Neural-network predictions for real and hypothetical materials.

[ML-r²SCANh] RuNiZr2Sb2 (space group I-42d): largest atom-resolved magnetic moment = 0.43 μ_B
[ML-r2SCAN meta-GGA] CuTa12Ge3 (space group P4/mmm): largest atom-resolved magnetic moment = 0.199 μ_B
[ML-r2SCAN meta-GGA] GaFeB (space group Cmmm): largest atom-resolved magnetic moment = 1.81 μ_B
[ML-r²SCAN+rVV10] Eu4P2O (space group I4/mmm): largest atom-resolved magnetic moment = 6.7 μ_B